Estimates, from a fitted model

Table. ML-estimated thermal conductivity κ [W/(m K)].
MnAs0.9486P0.0194, 8.1
Co3Hf3Sb4, 4.66
Rb1.5Cs0.5S3, 0.75
Li6As0.7P0.3O5Cl, 2.60
Zn0.97Be0.03Se (F-43m), 8.7
CsHoZnS3, 1.25
Mn3Ge2Te6, 1.60
SnBa4O6 (R-3c), 1.29
Cd0.34Mn0.66Te, 1.73
Pr3Bi5O12, 1.24
Ba0.35Sr0.65SnO3, 3.46
FeO3H3, 4.79
Ir2In2Ba3O10, 2.94
In4BaSe7, 0.56
Sb0.03P0.97, 11.5
Sc0.23Yb1.77Si2O7, 4.13
Co0.78CuSn1.22S4, 1.53
Ba2CeAl5S2O9, 2.08
Ta5S2, 2.92
NbAg3Se4, 0.99
Zn2.88In0.12Sb2, 1.65
Ni0.9Fe0.1O, 13.0
RbPrW2O8, 2.36
NiI2F12, 1.13
Na3AsS2O2, 1.50
MnCoTa, 8.8
NbMnS3, 3.61
Co8LaN5, 3.32
Zr0.88Ti0.12CoSb, 11.5
Sn0.75Pd0.25F4 (I4/mmm), 2.21
Zr2LaKO6, 3.05
K0.2Na0.8OH, 2.76